Surrogate-model predictions

Formula & Symmetry & System & Theory & Remark & Result \\
\hline
h-BN & P63/mmc & N_B-Na_i complex & estimated HSE06 & shallow levels aren't counted & thermodynamic charge transition level (+2/+1) from the valence band 0.33 eV \\
bixbyite In2O3 & - & Sn occupying one In site next to substitutional S on the O site & estimated HSE06 & shallow levels aren't counted & location of ε(+7/+5) above the valence band edge 0.49 eV \\